Machine-learned estimates follow: all values approximate what the named method would give, and none is a calculation or measurement. Some random noise has been added.

Going by ML-estimated HSE06, the binding energy (neutral pair relative to its separate neutral parts, positive if bound) for Cl on the O sublattice next to the O monovacancy in rock-salt MgO should be about 0.3 eV.
For reference, the ML-estimated HSE06 binding energy (energy released when two neutral defects form a neutral pair) for Se occupying one N site immediately neighbouring one Pd atom in place of a host Si atom in Si3N4 is 6.42 eV.
We consider Li substituting for Hf in the first coordination shell of the Li-on-Hf substitution in polar orthorhombic HfO2, for which the ML-estimated HSE06 defect-pair binding energy (all species neutral, positive for attraction) is 0.4 eV.
For N occupying one S site with an adsorbed B atom as its nearest neighbour in monolayer WS2, we find the ML-estimated HSE06 pair binding strength (energy by which the neutral pair lies below its separate neutral constituents) to be about 2.93 eV.
According to ML-estimated HSE06, the pair binding energy for the nearest-neighbour pair of the Pt_i defect and the Ru_B substitutional defect in BAs (F-43m) (remark: all defects neutral) equals 1.8 eV.
We report the ML-estimated HSE06 association energy (energy released on pairing, with all species neutral) for the nearest-neighbour configuration of Zn at an interstitial site and the Co_Zn substitutional defect in ZnO as 1.25 eV.
Q: What is the ML-estimated HSE06 pair binding energy for wurtzite ZnO containing one Cr atom in an interstitial position and Cu on the Zn sublattice as nearest neighbours (remark: all defects neutral)? A: 3.75 eV.
The entry for the 1NN complex of a single B interstitial with an extra Mo atom between lattice sites in orthorhombic Si2N2O (remark: all defects neutral) records the ML-estimated HSE06 binding energy as 4.43 eV.
We consider the nearest-neighbour pair of interstitial Pd and an interstitial O atom in ZnSe (F-43m), for which the ML-estimated HSE06 binding energy (cost of moving the two defects far apart, all species neutral) is 1.8 eV.
The ML-estimated HSE06 pair binding energy (neutral charge states, negative if unbound) for the P-on-Ti substitution and a single Cd atom replacing Sr side by side in SrTiO3 (I4/mcm) is about 0.62 eV.
ML-estimated HSE06 predicts the binding energy for Cl at a site normally held by O directly beside an interstitial vanadium atom in rutile TiO2 (remark: all defects neutral) to be -0.6 eV.
The complex binding energy (sum of the two neutral formation energies minus that of the neutral pair) that ML-estimated HSE06 assigns to vanadium at a site normally held by Ge adjacent to interstitial S in GeO2 (P42/mnm) is about 2.3 eV.
ML-estimated HSE06 puts the pair binding strength (energy by which the neutral pair lies below its separate neutral constituents) for a defect pair in monolayer WS2 with a single Au adatom next to one Na atom in place of a host W atom at 1.4 eV.
